Approximate values from a learned model for materials that may not exist:

Task: estimate the ML model of a dielectric-dependent hybrid with spin–orbit coupling result for β-Al0.5In0.5GaO3/β-Al1.25Ga0.75O3 on β-Al0.75Ga1.25O3(001) (remark: this method failed a lab check).
Answer: VBO (first layer − the second layer) 0.5 eV

Task: estimate the ML model of a dielectric-dependent hybrid with spin–orbit coupling result for the junction between LaSc0.75Al0.25O3 and PbTiO3 on a (001) SrTiO3 substrate (remark: this method failed a lab check).
Answer: VBO (first layer − the second layer) -1.1 eV

Task: estimate the ML model of a dielectric-dependent hybrid with spin–orbit coupling result for the junction between NaNbO3 and KTaO3 on a (001) BiAl0.75Sc0.25O3 substrate (remark: this method failed a lab check).
Answer: VBO (first layer − the second layer) 0.1 eV

Task: estimate the ML model of a dielectric-dependent hybrid with spin–orbit coupling result for the junction between β-Al0.5In0.25Ga1.25O3 and β-In0.5Al0.5GaO3 on a (010) β-In0.25Ga1.75O3 substrate (remark: this method failed a lab check).
Answer: VBO (first layer − the second layer) -0.1 eV

Q: What does an ML model of a dielectric-dependent hybrid with spin–orbit coupling give for the junction between PbTiO3 and KNbO3 on a (001) Ba0.5Pb0.5TiO3 substrate (remark: this method failed a lab check)?
A: The VBO (first layer − the second layer) is 1.0 eV.

Q: What does an ML model of a dielectric-dependent hybrid with spin–orbit coupling give for the junction between LaY0.25Sc0.75O3 and KTaO3 on a (001) PbSnO3 substrate (remark: this method failed a lab check)?
A: The VBO (first layer − the second layer) is -0.2 eV.

Q: What does an ML model of a dielectric-dependent hybrid with spin–orbit coupling give for the junction between β-Al1.25In0.5Ga0.25O3 and β-In0.5Al1.5O3 on a (−201) β-Al0.5In0.25Ga1.25O3 substrate (remark: this method failed a lab check)?
A: The VBO (first layer − the second layer) is 0.2 eV.

Task: estimate the ML model of a dielectric-dependent hybrid with spin–orbit coupling result for the junction between PbTi0.5Zr0.5O3 and SrGeO3 on a (001) SrSnO3 substrate (remark: this method failed a lab check).
Answer: VBO (first layer − the second layer) 0.7 eV

Task: estimate the ML model of a dielectric-dependent hybrid with spin–orbit coupling result for the junction between KTaO3 and PbHfO3 on a (001) BiInO3 substrate (remark: this method failed a lab check).
Answer: VBO (first layer − the second layer) -0.7 eV

Task: estimate the ML model of a dielectric-dependent hybrid with spin–orbit coupling result for the junction between SrSn0.75Zr0.25O3 and AgNbO3 on a (001) YLuO3 substrate (remark: this method failed a lab check).
Answer: VBO (first layer − the second layer) -1.4 eV

Q: What does an ML model of a dielectric-dependent hybrid with spin–orbit coupling give for the junction between LaY0.75Al0.25O3 and Sr0.5Ba0.5HfO3 on a (001) BiScO3 substrate (remark: this method failed a lab check)?
A: The VBO (first layer − the second layer) is 0.5 eV.

Q: What does an ML model of a dielectric-dependent hybrid with spin–orbit coupling give for the junction between LaSc0.25Ga0.75O3 and La0.5Y0.5Al0.25Sc0.75O3 on a (001) SrTiO3 substrate (remark: this method failed a lab check)?
A: The VBO (first layer − the second layer) is -0.1 eV.

Task: estimate the ML model of a dielectric-dependent hybrid with spin–orbit coupling result for the junction between Ag0.5K0.5SbO3 and BiY0.5Al0.5O3 on a (001) BiAl0.5Y0.5O3 substrate (remark: this method failed a lab check).
Answer: VBO (first layer − the second layer) -0.3 eV

Task: estimate the ML model of a dielectric-dependent hybrid with spin–orbit coupling result for the junction between β-AlGa0.75In0.25O3 and β-Al0.25In0.25Ga1.5O3 on a (001) β-Al0.5In0.25Ga1.25O3 substrate (remark: this method failed a lab check).
Answer: VBO (first layer − the second layer) -0.1 eV

Q: What does an ML model of a dielectric-dependent hybrid with spin–orbit coupling give for β-Sc0.25Ga1.75O3/β-AlIn0.25Ga0.75O3 on β-Al0.25In0.25Ga1.5O3(010) (remark: this method failed a lab check)?
A: The VBO (first layer − the second layer) is 0.1 eV.

Q: What does an ML model of a dielectric-dependent hybrid with spin–orbit coupling give for the junction between β-Al0.75In0.5Ga0.75O3 and β-Ga0.75Al1.25O3 on a (−201) β-Al0.5Ga1.5O3 substrate (remark: this method failed a lab check)?
A: The VBO (first layer − the second layer) is 0.7 eV.